Estimated by a model fitted to DFT

Task: estimate the ML-r2SCAN+rVV10 result for YOF(01-12) deposited on YI3(0001).
Answer: ideal work of separation 0.26 J/m^2

Task: estimate the ML-r2SCAN+rVV10 result for tetragonal MoO2(101) deposited on Cd(10-11).
Answer: ideal work of separation 1.06 J/m^2

Task: estimate the ML-r2SCAN+rVV10 result for AlInN2(010) [wurtzite (10-10)] deposited on CrBr3(0001).
Answer: ideal work of separation 0.4 J/m^2

Q: What does ML-r2SCAN+rVV10 give for ScRh3(100) deposited on BaSnO3(100) (remark: this method failed a lab check: work of separation)?
A: The ideal work of separation is 2.48 J/m^2.

Q: What does ML-r2SCAN+rVV10 give for TaSe3(001) deposited on V3Sb(110)?
A: The ideal work of separation is 3.26 J/m^2.

Task: estimate the ML-r2SCAN+rVV10 result for Au(110) deposited on La2O2Te(103) (remark: this method failed a lab check: work of separation).
Answer: ideal work of separation 1.14 J/m^2

Q: What does ML-r2SCAN+rVV10 give for P-3m1 PtTe2(0001) on Fd-3m YIr2(111)?
A: The ideal work of separation is 2.13 J/m^2.

Task: estimate the ML-r2SCAN+rVV10 result for NiB(111) deposited on LaOCl(001) (remark: this method failed a lab check: work of separation).
Answer: ideal work of separation 0.36 J/m^2

Task: estimate the ML-r2SCAN+rVV10 result for TaB2(10-12) deposited on Ta2C(10-10).
Answer: ideal work of separation 5.56 J/m^2

Task: estimate the ML-r2SCAN+rVV10 result for NbGa3(112) deposited on HfS3(001) (remark: this method failed a lab check: work of separation).
Answer: ideal work of separation 0.75 J/m^2

Task: estimate the ML-r2SCAN+rVV10 result for Ta6S(100) deposited on CsAu(110) (remark: this method failed a lab check: work of separation).
Answer: ideal work of separation 1.32 J/m^2

Q: What does ML-r2SCAN+rVV10 give for YMg(100) deposited on NiSi(001)?
A: The ideal work of separation is 3.46 J/m^2.

Task: estimate the ML-r2SCAN+rVV10 result for Ir(111) deposited on ScRh3(111).
Answer: ideal work of separation 5.35 J/m^2

Task: estimate the ML-r2SCAN+rVV10 result for Fm-3m Rh(110) on P63/mmc Ti2GaN(10-10).
Answer: ideal work of separation 3.07 J/m^2

Q: What does ML-r2SCAN+rVV10 give for PbSb2O6(11-20) deposited on K3Bi(0001)?
A: The ideal work of separation is 0.97 J/m^2.

Task: estimate the ML-r2SCAN+rVV10 result for ferroelectric orthorhombic ZrO2(110) deposited on Bi12GeO20(110).
Answer: ideal work of separation 1.6 J/m^2

Q: What does ML-r2SCAN+rVV10 give for Ca3V2O8(100) deposited on Y3GaO6(110)?
A: The ideal work of separation is 1.61 J/m^2.

Task: estimate the ML-r2SCAN+rVV10 result for VIr3(100) deposited on CaSe(100) (remark: this method failed a lab check: work of separation).
Answer: ideal work of separation 1.53 J/m^2

Q: What does ML-r2SCAN+rVV10 give for ZnSiAs2(110) deposited on Cu2HgGeS4(110)?
A: The ideal work of separation is 0.94 J/m^2.

Task: estimate the ML-r2SCAN+rVV10 result for the LaPO4(010)/Re(0001) interface (remark: this method failed a lab check: a work of adhesion's change between two substrates).
Answer: ideal work of separation 0.64 J/m^2

Task: estimate the ML-r2SCAN+rVV10 result for the ScN(001)/Nb(110) interface (remark: this method failed its lab check).
Answer: ideal work of separation 2.14 J/m^2

Q: What does ML-r2SCAN+rVV10 give for the 4H-structured SiC(10−10)/K(110) interface (remark: this method failed its lab check)?
A: The ideal work of separation is 1.22 J/m^2.

Q: What does ML-r2SCAN+rVV10 give for WB(001) deposited on AuSn4(110)?
A: The ideal work of separation is 1.89 J/m^2.

Task: estimate the ML-r2SCAN+rVV10 result for V3Sb(110) deposited on Ca(110).
Answer: ideal work of separation 2.29 J/m^2

Task: estimate the ML-r2SCAN+rVV10 result for Fm-3m Pt(111) on P41212 SiO2(001) (remark: this method failed a lab check: work of separation).
Answer: ideal work of separation 1.64 J/m^2

Task: estimate the ML-r2SCAN+rVV10 result for Fm-3m TaC(100) on F-43m BN(100) (remark: this method failed a lab check: work of separation).
Answer: ideal work of separation 1.92 J/m^2

Task: estimate the ML-r2SCAN+rVV10 result for the WB(110)/Zr(0001) interface (remark: this method has passed no lab check, and failed one on pairs that react).
Answer: ideal work of separation 4.6 J/m^2

Task: estimate the ML-r2SCAN+rVV10 result for LaOCl(001) deposited on Cu2CdSnS4(001).
Answer: ideal work of separation 0.41 J/m^2

Task: estimate the ML-r2SCAN+rVV10 result for Zr3Te(110) deposited on Sc5Si3(10-10).
Answer: ideal work of separation 3.3 J/m^2

Q: What does ML-r2SCAN+rVV10 give for P63/mmc Ti3SiC2(0001) on Pnma BaCO3(001) (remark: this method failed a lab check: work of separation)?
A: The ideal work of separation is 0.96 J/m^2.

Task: estimate the ML-r2SCAN+rVV10 result for tetragonal HfO2(001) deposited on hexagonal CdSe(10-10).
Answer: ideal work of separation 0.81 J/m^2

Task: estimate the ML-r2SCAN+rVV10 result for Fdd2 Y3Ge5(010) on P63/mcm Ti5Si3(10-11).
Answer: ideal work of separation 2.68 J/m^2